# Neural-network predictions

We ran ML-r2SCAN on orthorhombic Ga₃AgAs₂Se₂ in Fmm2 and found that its bulk modulus is 63 GPa.

When tetragonal Fe₃Te in I4̄ is calculated with ML-PBEsol, the bulk modulus is 106 GPa.

We ran ML-PBEsol on tetragonal In₃Ti₂ScB₁₂ in P4̄ and found that its bulk modulus is 162 GPa.

When orthorhombic ZnRb₂O₂ in Ima2 is calculated with ML-r2SCAN+rVV10, the bulk modulus is 42.7 GPa.

When rhombohedral MoCoBi₂O₆ in R3 is calculated with ML-r2SCAN+U, the bulk modulus is 108 GPa.

When SrAuGa4 in Immm is calculated with ML-r2SCAN, the bulk modulus is 64 GPa.

When La10Mn10Sn10Te2O3 in P4/mbm is calculated with ML-r2SCAN, the bulk modulus is 65 GPa.

When tetragonal B₆AsP₅ in I4̄ is calculated with ML-r2SCAN+rVV10, the bulk modulus is 169 GPa.